Machine-learning estimates, not calculations

* Fm$\bar{3}$m TaC(100) on top of P$\bar{4}$m2 AlInP$_{2}$(112) [zincblende (110)]: ML-estimated r2SCAN+rVV10 (remark: this method failed a lab check: work of separation) ideal work of separation (W$_{sep}$) 1.01 J/m^2
* I4/mmm Bi$_{2}$O$_{2}$Se(101) on top of P6/mmm Li$_{3}$N(11$\bar{2}$0): ML-estimated r2SCAN+rVV10 ideal work of separation (W$_{sep}$) 1.87 J/m^2